1. TaNbS3 [Cm]: ML-DFT-HSE06 E_form -1.29 eV per atom
2. Ga1 H1 P1 Rb1 [#156]: ML-DFT-r2SCAN (remark: without LO-TO splitting) maximum zone-center phonon frequency (no LO-TO splitting) 1645 cm^-1